Machine-learning estimates for possibly hypothetical materials (not simulated directly)

Calculations on PtRhSb3Sr3Y in I4/mmm with ML-r2SCAN+rVV10 yield a ρ of 6.5 g/cm³. With ML-r²SCAN, we obtain for GaS4ScZn in Imma a r2SCAN-calculated gap in the absence of spin-orbit effects of 0.7 eV.